Estimates, from a fitted model

Columns: ML-estimated static dielectric constant; ML-estimated band gap [eV]; ML-estimated shear modulus [GPa]
ZrNCrO6: 13, 2.73, 52
La14.3Bi0.7GdO24: 23, 4.68, 48
MnSbCl: 16, 1.81, 22
NiO4Sc2 (space group Fd-3m, cubic): 12, 3.33, 66
Ca5Ta2.72Nb1.28O15: 33, 4.10, 75
CuSiMoO6: 9, 2.64, 40
FeI3: 6.6, 2.65, 7.8
SrCa3Ti4As2S15: 26, 1.67, 22
Ba2FeO3: 17, 1.51, 37
EuTaSiO6: 20, 3.60, 74
CuO4Yb2: 17, 2.43, 60
Rb3NiO2: 9, 1.36, 11
Ho4SiSO7: 14, 4.22, 68
Ba2DyNbS6 (space group I4/m, tetragonal): 40, 1.44, 30
K3Tm3Te2O12: 12, 4.09, 59
Sm0.2Nd0.8YO3: 20, 5.24, 70
RbH2SeNO3: 5.9, 4.77, 10
Ni0.99Al0.01S: 16, 0.29, 52
Mn2CoGe2O7: 10, 3.11, 48
Ba1.98Sr0.02YNbCe0.016O6.032 (space group Fm-3m, cubic): 44, 3.81, 80
DyHfTaS6: 28, 1.20, 28
Fe6B8SeO17: 8, 3.03, 74
Ti0.25Zr0.25Hf0.15Ru0.1Sn0.25O2: 37, 2.22, 80
Be0.25Zn0.75O: 8, 4.06, 61
CoGeMoO6: 13, 2.20, 51
Mn2ZnGe2O7: 11, 3.47, 51
KMgCl3 (space group Pm-3m, cubic): 7.9, 8.11, 18
Ca0.8Sr0.2CuO2: 15, 1.34, 59
PrFeWO6: 26, 2.07, 57
CaTi2O5: 36, 3.33, 69
Ba2NdTaO6: 39, 4.36, 59
KReSeO3 (space group P21/c, monoclinic): 7.3, 2.45, 11